# Approximate values from a learned model for real and hypothetical materials (not simulated directly)

| Formula | Symmetry | Functional | Result |
|---|---|---|---|
| CaO2Zr | P63/mmc | ML-r²SCAN | energy separation between the two highest valence bands 0.152 eV |
| AuCuSn | P213 | ML-r2SCAN+rVV10 | ε″ (interband, 1.25 eV) 49.2 |